Machine-learning estimates, not calculations

Fm-3m Ir(110) on P63mc GaN(10-10); surrogate r²SCAN+rVV10 (remark: this method failed a lab check: work of separation); work of separation W_sep 2.8 J m-2
Hf(0001) deposited on TiSb2(112); surrogate r²SCAN+rVV10; work of separation W_sep 3.3 J m-2
Hf5Ge3(10-10) deposited on RbSmO2(10-14); surrogate r²SCAN+rVV10 (remark: this method failed a lab check: work of separation); work of separation W_sep 1.5 J m-2
InGaP2(100) [zincblende (110)] deposited on Sr2Ta2O7(010); surrogate r²SCAN+rVV10; work of separation W_sep 0.9 J m-2